MgNbSbO6 (space group P-31c) / ML-DFT-r2SCAN / predicted band gap 3.20 eV
intermetallic Mg2Cu2Zn (space group #71) / ML-DFT-r2SCAN / resistivity at 300 K 5.8 μΩ cm
amorphous Hf70Mg19Ge11 oxide / ML-r²SCAN with HSE06's shift (remark: a learned potential made the glass; this method failed a lab check) / predicted Tauc gap 5.40 eV
ErAu/AlGaN2 (0001) interface / ML-DFT-r2SCAN / interface energy 0.46 J/m²